Calculated results with some random noise added

approximate r2SCAN meta-GGA gives Mn migration by the interstitial mechanism in InGaZnO4 (space group P2/m) (ordered crystalline, charge +3, unpaired electrons: 4) (remark: In r2SCAN a form with the displaced host atom further from the guest, or the host further rearranged, lies up to 0.1 eV below the lowest compact form) a migration barrier (along [0 1 0]) of 1.05 eV. approximate HSE06 hybrid DFT gives the V_Al-N_O complex in sapphire (aluminum oxide) (remark: N_O–v_Al(-4) may not be converged; N_O–v_Al can rearrange into a lower defect) a transition level above valence band (-3/-4) of 4.05 eV.